Estimates, from a fitted model

# ML-estimated highest phonon frequency [cm⁻¹]; ML-estimated average volume per atom [Å³ per atom]
CrSnTe3: 249, 29
BaSbBrO2: 592, 22
TlBaI3: 109, 43
Nd0.3Sr1.7NiO4: 678, 13.2
Tc0.19Ti0.81SiO4: 1106, 12.3
Tl2CoCl4 [#123]: 285, 28
CaLu0.1Al0.9O3: 772, 11.1
K3Nb2N25: 2013, 15.3
K2NaYF6: 499, 16.4
SrTlF3: 376, 19.3
CsAuN2 [#123]: 1522, 25
Ta2O2F3: 753, 12.6
CsReS4: 515, 29
LiSbMoO5: 948, 14.2
CaZn4Fe6O14: 678, 10.6
NiAl2Se4: 431, 22
CrBr0.75Cl2.25: 373, 23
K2CdAs2O7: 895, 15.2
CuMnF6 [#148]: 591, 11.8
Pr3NdWO9: 789, 14.3
AsCrO3: 804, 11.8
Hf0.85Cr0.15C0.87 [#225]: 668, 12.5
YbSnO3: 636, 13.7
Sm3NbSe4S3: 343, 23
BaMoO2: 595, 16.0
BaMg2As2: 272, 27
EuAg0.6Pd1.4Si2: 362, 18.2
HfPF [#166]: 448, 16.3
Ba2BiFe2.4Nd0.6O8: 684, 14.2
AuO2: 727, 12.8
Ta2Sn2S7: 396, 22
ErSBr: 298, 28